LuS3Zr (space group C2/m, #12) by ML-r2SCAN -> interband ε2 (3 eV) 3.72
Au6NiTa (space group P4/mmm, #123) by ML-r2SCAN -> interband ε2 (3 eV) 13.8
Ge2MnRh3Sc3 (space group P-62m, #189) by ML-r2SCAN -> interband ε2 (3 eV) 15.9
CuGeNiPd (space group F-43m, #216) by ML-r2SCAN -> interband ε2 (3 eV) 8.6
AgBa2In3 (space group R-3m, #166) by ML-r2SCAN -> interband ε2 (3 eV) 9.4
ScSi3Te4Y8 (space group R-3m, #166) by ML-r²SCAN+rVV10 -> interband ε2 (3 eV) 8.8
ErGe2PdRu2 (space group P4mm, #99) by ML-r2SCAN -> interband ε2 (3 eV) 12.4
Ca2Ir2SnZn3 (space group Cm, #8) by ML-r2SCAN -> interband ε2 (3 eV) 9.7